Values estimated by a neural network for real and hypothetical materials (not calculations):

## Ni(001)/rock salt-type NaCl(110)
ML-r²SCAN+rVV10 results
remark: this method failed a lab check
work of separation: 0.74 J/m²